Learned estimates of DFT results for known or invented materials (not first-principles results):

| Compound | Symmetry | Case | Theory | Remark | Result |
|---|---|---|---|---|---|
| Fm-3m YH2(111) on Pnma TlAgTe(001) | - | - | ML-r2SCAN+rVV10 with HSE06 band edges | this method failed a lab check | electron barrier 0.02 eV |
| KGaLaAg(BO3)2 | P21/c | temperature: 300 | ML-r²SCAN | - | mean lattice thermal conductivity with one isotope of each element at 300 K by the Boltzmann equation in r2SCAN 1.19 W/(m K) |
| amorphous Hf64Pd36 oxide | - | - | ML-r²SCAN | a learned potential made the glass | static dielectric constant 18.3 |
| MgRu on amorphous ZrO2 | - | - | ML-r²SCAN | a learned potential made the glass | unrelaxed work of separation 2.26 J/m² |
| AlGaSb(101) surface | Cmcm, No. 63 | - | ML-r²SCAN | - | work function 4.33 eV |
| K₂Se₅Sn₂(110) surface | C2/c, No. 15 | - | ML-r2SCAN+rVV10 | - | ionization potential 5.18 eV |
| NbRhTi₂ | P4/mmm, No. 123 | Nb–Ti antisite pair, charge: 0 | ML-r²SCAN | - | energy to exchange two nearby atoms 0.22 eV |
| Zn₀.₇₅Cd₀.₁₈₇₅Mg₀.₀₆₂₅S₀.₁₂₅Se₀.₈₇₅–magnesium sulfide heterointerface, pseudomorphic on ZnSe(001) | - | - | ML-HSE06 with spin–orbit coupling | this method failed a lab check | hole barrier from the first layer into the second 1.59 eV |
| 1L-SnO/zinc(101̄0) | - | - | ML-r2SCAN+rVV10 | - | unrelaxed work of separation 0.36 J/m² |
| amorphous Si54S46 | - | - | an ML model of a learned potential | - | density 2.15 g/cm³ |
| C₅H₉LiO₂(100) surface | P2₁/c, No. 14 | - | ML-r2SCAN+D4 | - | ionization potential 5.59 eV |
| CaO₄W | I4₁/a, No. 88 | Gd-on-Ca substitution, under the most favorable growth conditions for the defect | ML-r2SCAN with HSE06 band edges | further charges may be stable | formation energy with Fermi level in mid gap -1.33 eV |
| In0.1875Ga0.8125P0.5Sb0.5/In0.625Ga0.375As on GaSb(001) | - | - | ML-HSE06 with spin–orbit coupling | this method failed a lab check | electron barrier from the first layer into the second -0.60 eV |
| Al₃LiPbS₉V₂Y₂(101̄4) surface | R3m, No. 160 | - | ML-r2SCAN+rVV10 | - | surface energy 0.84 J/m2 |
| GeOs | Pnma, No. 62 | - | ML-r²SCAN | - | resistivity at 300 K 52 μΩ cm |
| amorphous Hf42Zr33Mo25 oxide | - | - | ML-r²SCAN | a learned potential made the glass | static dielectric constant 18.8 |
| AlCdCsTe₃ | C222₁, No. 20 | - | ML-r2SCAN and r2SCAN+rVV10 | - | electronic permittivity 5.70 |
| PbHf₀.₇₅Sn₀.₂₅O₃–strontium titanate heterointerface, pseudomorphic on GdScO₃(001) | - | - | an ML model of a dielectric-dependent hybrid with spin–orbit coupling | this method failed a lab check | hole barrier from the first layer into the second 0.45 eV |
| BaBi2O4 | C2/c | - | ML-r2SCAN+rVV10 | - | shear modulus 14.9 GPa |
| quartz-structured silica(0001)–titanium(0001) interface | - | - | ML-r2SCAN+rVV10 with HSE06 band edges | - | electron barrier 2.12 eV |
| cadmium telluride (100) (F4̄3m)/barium orthotitanate (101̄) (P2₁/c) interface | - | - | ML-r2SCAN+rVV10 with HSE06 band edges | - | valence offset (film less substrate) 2.28 eV |
| N₂SiY₃ | P6₃/mmc, No. 194 | - | ML-r²SCAN | - | bulk modulus 125 GPa |
| nickel diantimonide/silicon(111) contact | - | - | ML-r2SCAN with HSE06 band edges | this method failed a lab check | electron barrier 0.63 eV |
| amorphous TeO₂–Y₂O₃–TiO₂ (72.3 mol% TeO₂, 13 mol% Y₂O₃, 14.7 mol% TiO₂) | - | - | ML-HSE | a learned potential made the glass | predicted gap with tail states 3.64 eV |
| amorphous Zr₃₂Ag₁₉Te₁₉S₃₀ (at.%) | - | - | ML-r2SCAN+rVV10 | a learned potential made the glass | Young's modulus 55 GPa |
| FeB4 on InAlAs2(001) | - | - | ML-r2SCAN with HSE06 band edges | this method failed a lab check | electron barrier 0.53 eV |
| amorphous Nb0.9Si0.1O2.45 on monolayer WS2 | - | - | ML-r2SCAN with hybrid band edges | a learned potential made the glass; this method failed a lab check | electron barrier -0.06 eV |
| Al-terminated vanadium aluminum carbide (0001)–titanium nitride (001) interface | - | - | ML-r2SCAN+rVV10 | this method failed a lab check | work of separation 1.55 J/m² |
| Li2CuO2 | Immm | at 300 K | ML-r2SCAN+U | - | isotopically pure lattice thermal conductivity 25.1 W/(m K) |
| Cl₃FPo | C2/m, No. 12 | - | ML-r2SCAN+rVV10 | - | hole mass 2.52 m_e |
| C28H40N2 | P-1 | - | ML-r²SCAN | - | electron effective mass 5.9 m_e |
| amorphous Fe62Co13B6Si19 | - | - | ML-r²SCAN | a learned potential made the glass; the modulus is about 15% above a fully relaxed glass's | Young's modulus 163 GPa |